Estimates, from a fitted model

compound | ML-estimated formation enthalpy [eV/atom]
NaPS<sub>2</sub>: -0.72
Ca<sub>2</sub>Ti<sub>5</sub>Ge<sub>7</sub>: -0.66
H<sub>4</sub>Ti: -0.17
cubic NdIr<sub>13</sub> (Fm-3c): -0.11
Ru2MnAl: -0.39
GaFO: -2.61
Ca<sub>3</sub>AlH<sub>9</sub>: -0.48
GaSnF<sub>7</sub>: -2.77
TaCrSe<sub>4</sub>: -0.80
NbInNi<sub>2</sub>: -0.25
NH<sub>4</sub>Al(MoO<sub>4</sub>)<sub>2</sub>: -1.71
BCoO<sub>3</sub>: -1.95
Rb<sub>3</sub>ScF<sub>6</sub>: -3.55
RbV3Te2O12: -1.96
ErIO: -2.99
AgS<sub>2</sub>: -0.09
RuO<sub>4</sub>: -0.64
Nb<sub>6</sub>Si<sub>5</sub>: -0.69
DyNd<sub>15</sub>O<sub>24</sub>: -3.73
Se<sub>5</sub>P<sub>3</sub>: -0.15
Er<sub>6</sub>Cl<sub>7</sub>: -1.90
La<sub>5</sub>Sn<sub>3</sub>: -0.79
K2CdI4: -1.29
NaTe (P63/mmc): -0.81
Y<sub>5</sub>O<sub>3</sub>: -2.44
La2Si: -0.60
V<sub>2</sub>BiCo: -0.04
ScC<sub>2</sub>: -0.29
ordered Ge<sub>0.5</sub>Si<sub>0.5</sub>O<sub>2</sub>: -2.56
RbCa: 0.02
Ca<sub>2</sub>Pd: -0.54
Cu<sub>6</sub>ScO<sub>8</sub>: -1.25